Predictions of a model fitted to DFT (not calculations)

When BaTi on amorphous ZrO2 is calculated with ML-r2SCAN (remark: a learned potential made the glass; this method failed a lab check), the effective work function of the metal on the dielectric is 3.55 eV.